Learned estimates of DFT results for real and hypothetical materials

formula & functional & remark & work of separation W$_{sep}$ [J m-2] \\
\hline
HfSe$_{3}$(001)/polar orthorhombic ZrO$_{2}$(110) & ML-r²SCAN+rVV10 & this method failed a lab check & 0.50 \\
cubic CdS(110)/LaRhO$_{3}$(100) & ML-r²SCAN+rVV10 & this method failed a lab check & 1.43 \\
LaNbO$_{4}$(010)/cubic GaN(110) & ML-r²SCAN+rVV10 & this method failed a lab check & 1.52 \\
Im-3m Ta(110) on Pnma YF3(010) & ML-r²SCAN+rVV10 & this method failed a lab check & 0.75 \\
Pnma Cr3C2(001) on P4/mmm TaRu(111) & ML-r²SCAN+rVV10 & this method failed a lab check & 4.99 \\
polar orthorhombic ZrO$_{2}$(100)/Ca$_{3}$SiO(100) & ML-r²SCAN+rVV10 & this method failed a lab check & 1.12 \\
Pm-3m BaNbO3(110) on Pnma SrNbO3(010) & ML-r²SCAN+rVV10 & this method failed a lab check & 2.09 \\
Ti$_{2}$AlN(0001)/MoSe$_{2}$(0001) & ML-r²SCAN+rVV10 & this method failed a lab check & 1.94 \\
CaF$_{2}$(111)/Bi$_{2}$O$_{2}$Te(101) & ML-r²SCAN+rVV10 & this method failed a lab check & 0.27 \\
C2/m NbSb2(20-1) on P42/mnm RuO2(110), fit 2 & ML-r²SCAN+rVV10 & this method failed a lab check & 1.76 \\
CuTe(001)/Sr$_{4}$P$_{2}$O(001) & ML-r²SCAN+rVV10 & this method failed a lab check & 0.54 \\
Pd(111)/Zr$_{3}$AlN(001) & ML-r²SCAN+rVV10 & this method failed a lab check & 4.75 \\